AcYCr2Cl2O8 [C2/m], (31-1) surface by ML-r2SCAN => surface energy σ 0.40 J m⁻²
amorphous Ba61Ta39 oxide by ML-r²SCAN+rVV10 (remark: a learned potential made the glass) => formation energy E_f -3.22 eV/atom
α-CaF2(111)/triclinic Mg2V2O7(001) heterointerface by ML-r²SCAN+rVV10 with HSE06 band edges => valence band offset ΔE_v (positive if lower in Mg2V2O7) -1.95 eV
MgSc2ZrO6 [R3, no. 146] by ML-r2SCAN (remark: without LO-TO splitting) => highest phonon wavenumber at q = 0 (without LO–TO splitting) 673 cm-1
Y2GeO5(100) [Cmcm, no. 63], from the bulk band edges by ML-r2SCAN => E_vac − E_VBM 5.85 eV
K2Mg4Se2S3 [R3m], interstitial Se by ML-HSE06 (remark: further charges may be stable) => (+1/0) charge transition level above the VBM 0.46 eV
YTe2 [C2/m, no. 12] by ML-r2SCAN => modulus of rigidity 18.7 GPa
NaLiNbF6 [P-1, no. 2] by ML-r²SCAN and HSE06 => total (electronic + ionic) dielectric constant 6.6